Estimated by a model fitted to DFT

## wurtzite GaN (P63mc), Ta on the Ga site beside a P atom occupying a Ga site
surrogate HSE06 results
remark: shallow levels aren't counted
+3/+2 transition level relative to the CBM (downward): 1.33 eV

## silicon, complex of zinc at a silicon site and interstitial sodium
estimated HSE06 results
binding energy (attraction positive) for Zn_Si(-1) + Na_i(+1) → Zn_Si–Na_i(0): 0.75 eV

## monoclinic HfO2, Nb_Hf-Si_O complex
surrogate HSE06 results
binding energy evaluated at the conduction band's bottom: 0.2 eV

## theta-Al2O3, single Al vacancy with O on the Al sublattice as its nearest neighbour
ML-HSE06 results
remark: shallow levels aren't counted
ε(+1/0) − E_V: 0.92 eV

## rutile (TiO2), F on the O sublattice with substitutional Sn on the Ti site as its nearest neighbour
ML-HSE06 results
neutral complex dissociation energy: -0.01 eV

## zinc-blende ZnS, nearest-neighbour pair of an interstitial C atom and substitutional I on the S site
ML-estimated HSE06 results
binding energy for I_S(+1) + C_i(0) → I_S–C_i(+1): 0.28 eV

## wurtzite ZnO, C on Zn's site next to Na on Zn's site
ML-predicted HSE06 results
binding energy of the complex formed via C_Zn(+2) + Na_Zn(-1) → C_Zn–Na_Zn(+1): 1.41 eV

## bulk 2H-WSe2, one H atom in an interstitial position and the Mn_i defect on neighbouring sites
ML-predicted HSE06 results
binding energy (positive if they attract) (Fermi level at the conduction band's bottom): 0.91 eV

## BN, Cl_N–V_N complex in charge state -1, zinc-blende
surrogate r2SCAN results
hopping barrier for long-range diffusion: 6.18 eV

## orthorhombic Si2N2O, complex of the La-on-Si substitution and one As atom in place of a host N atom at nearest-neighbour separation
ML-HSE06 results
reaction energy gain for As_N(0) + La_Si(-1) → As_N–La_Si(-1): 0.15 eV

## β-Ga2O3 (C2/m), Mo_Ga-Zn_Ga complex
estimated HSE06 results
binding energy of the -1 complex: 0.05 eV

## InP, Mo on interstitial sites with charge 0, zinc-blende
ML-predicted r2SCAN results
migration barrier: 1.16 eV